Machine-learning estimates, not calculations

When the nearest-neighbour configuration of the Cu_i defect and a single C atom replacing Al in sapphire (Al2O3) is calculated with ML-estimated HSE06, the binding energy (attraction positive) for C_Al(-3) + Cu_i(+1) → C_Al–Cu_i(-2) is 4.01 eV. When C on Si's site next to interstitial Mn in β-Si3N4 is calculated with estimated HSE06 (remark: shallow levels aren't counted), the location of ε(-1/-3) above the valence band edge is 4.8 eV. When one Be atom in place of a host Al atom as a nearest neighbour of one Te atom in place of a host N atom in w-AlN is calculated with estimated HSE06 (remark: shallow levels aren't counted), the +1/0 ionization level above the VBM is 1.41 eV. We ran ML-predicted HSE06 on W on Hf's site next to a vacancy of Hf in HfO2 (Pca21) (remark: shallow levels aren't counted) and found that its transition level below conduction band (-3/-4) is 1.71 eV. When a single O vacancy with one Ni atom in an interstitial position as its nearest neighbour in bixbyite In2O3 (Ia-3) is calculated with ML-HSE06, the complex binding energy for total charge 0 is 0.74 eV. When one Be atom in an interstitial position and a single F atom replacing N side by side in α-GaN is calculated with estimated HSE06 (remark: shallow levels aren't counted), the +2/0 ionization level above the VBM is 2.94 eV. We ran ML-estimated HSE06 on the Cu_i defect and P at a site normally held by C side by side in cubic diamond (C) and found that its binding energy (positive if they attract) (P_C(0) + Cu_i(-1) → P_C–Cu_i(-1)) is 1.67 eV. We ran ML-HSE06 on a V_In vacancy beside As substituting for Zn in crystalline InGaZnO4, with Ga and Zn ordered in rows and found that its binding energy (attraction positive) for As_Zn(+2) + v_In(-3) → As_Zn–v_In(-1) is 2.12 eV. We ran ML-estimated HSE06 on a single Mn interstitial and Ta occupying one In site side by side in In0.5Ga0.5As, with In and Ga in alternate (001) planes (the real alloy is mostly random) and found that its energy lowering upon pairing, Ta_In(+1) + Mn_i(0) → Ta_In–Mn_i(+1) is 0.54 eV. We ran ML-r2SCAN on S_Ni bound to a nearest-neighbour Ni vacancy in fluorite-type NiSi2 and found that its migration barrier is 2.88 eV. When a F atom at an interstitial site beside O on the As site in zinc-blende GaAs is calculated with ML-estimated HSE06, the binding energy with pair and constituents neutral is 2.27 eV. When the Cl interstitial and a single F interstitial side by side in diamond cubic Si (Fd-3m) is calculated with ML-predicted HSE06 (remark: shallow levels aren't counted), the thermodynamic charge transition level (+2/0) from the valence band is 0.22 eV. We ran estimated HSE06 on a nearest-neighbor pair of a H_i interstitial and C at a Zn site in ZnTe (F-43m) (remark: shallow levels aren't counted) and found that its thermodynamic +3/+1 level above the valence band is 0.03 eV. When a complex of an Al_Si substitution and substitutional As on the O sublattice in low quartz (SiO2) is calculated with estimated HSE06 (remark: shallow levels aren't counted), the transition level above valence band (+4/+2) is 0.72 eV. When substitutional N on the Si site in the first coordination shell of the Mg_Si substitutional defect in zinc-blende SiC is calculated with ML-HSE06, the fixed-charge binding energy (q = -1) is 1.51 eV. We ran ML-predicted r2SCAN on interstitial Br in the +1 charge state in ZnS (F-43m) (zinc-blende) and found that its migration energy is 0.67 eV.